ML estimates (not first-principles results)

* CuAlGeAs4 (space group I-4): ML-r2SCAN and r2SCAN+rVV10 highest polar longitudinal frequency 360 cm-1
* BaZnSnF6 (space group P3): ML-r2SCAN highest polar longitudinal frequency 472 cm-1
* Ba3Cr2MoAs2P4O24 (space group Cm): ML-r2SCAN+U and HSE06 highest polar longitudinal frequency 1187 cm-1
* Sr2V4SnPt2O18 (space group P1): ML-r2SCAN highest polar longitudinal frequency 978 cm-1
* Tl5Se2F (space group I4/mcm): ML-r2SCAN and r2SCAN+rVV10 highest polar longitudinal frequency 229 cm-1
* Y2FeSbO7 (space group Imma): ML-r2SCAN highest polar longitudinal frequency 762 cm-1
* MgAgBiSe3 (space group P21/m): ML-r2SCAN and r2SCAN+rVV10 highest polar longitudinal frequency 267 cm-1
* Sr15Ca5Te12S8 (space group P213): ML-r2SCAN+rVV10 and r2SCAN highest polar longitudinal frequency 270 cm-1
* BaYCuO3 (space group Cmcm): ML-r2SCAN highest polar longitudinal frequency 681 cm-1
* Sr2(PO4)I (space group P21): ML-r2SCAN highest polar longitudinal frequency 1150 cm-1
* BaWS4 (space group P21/c): ML-r2SCAN and r2SCAN+rVV10 highest polar longitudinal frequency 495 cm-1
* Ac3GdTlFe3O12 (space group P-1): ML-r2SCAN+U and HSE06 highest polar longitudinal frequency 661 cm-1
* LuAgSe2 (space group P63/mmc): ML-r2SCAN highest polar longitudinal frequency 218 cm-1
* Ca3TeSe2 (space group P-3m1): ML-r2SCAN and r2SCAN+rVV10 highest polar longitudinal frequency 260 cm-1
* Rb2KRhF6 (space group Fm-3m): ML-r2SCAN highest polar longitudinal frequency 570 cm-1
* Dion–Jacobson perovskite RbSr2Nb3O10: ML-r2SCAN highest polar longitudinal frequency 938 cm-1
* Sr3Co2O4Br2 (space group I4/mmm): ML-r2SCAN+U and HSE06 highest polar longitudinal frequency 581 cm-1
* Cu2NiHfO6 (space group P-6m2): ML-r2SCAN+U and HSE06 highest polar longitudinal frequency 719 cm-1
* CsSiAsTe (space group P-43m): ML-r2SCAN highest polar longitudinal frequency 396 cm-1
* RaSr3Se4 (space group Pm-3m): ML-r2SCAN and r2SCAN+rVV10 highest polar longitudinal frequency 188 cm-1
* MnS2O4 (space group Fd-3m): ML-PBEsol+U highest polar longitudinal frequency 947 cm-1
* Ba3CaGa2O9 (space group C2/c): ML-r2SCAN and HSE06 highest polar longitudinal frequency 862 cm-1
* CaSrMgP2 (space group Cmc21): ML-r2SCAN+rVV10 and r2SCAN highest polar longitudinal frequency 387 cm-1
* tin(II) fluoride (space group P212121): ML-r2SCAN highest polar longitudinal frequency 498 cm-1
* Ge3S2Se4 (space group P-6m2): ML-r2SCAN+rVV10 and r2SCAN highest polar longitudinal frequency 418 cm-1
* Sr2InNbO6 (space group Fm-3m): ML-r2SCAN highest polar longitudinal frequency 792 cm-1
* Rb2Cu3AgCl6 (space group Cmcm): ML-r2SCAN and r2SCAN+rVV10 highest polar longitudinal frequency 291 cm-1
* BaCdO2 (space group R-3m): ML-r2SCAN highest polar longitudinal frequency 513 cm-1
* Sr2MgBiSb (space group Cmc21): ML-r2SCAN and r2SCAN+rVV10 highest polar longitudinal frequency 252 cm-1
* Ba4GePuO8 (space group Cmmm): ML-r2SCAN and HSE06 highest polar longitudinal frequency 651 cm-1
* Ca2SeS (space group P3c1): ML-r2SCAN+rVV10 and r2SCAN highest polar longitudinal frequency 329 cm-1
* CsLi2AsO4 (space group R-3m): ML-r2SCAN highest polar longitudinal frequency 893 cm-1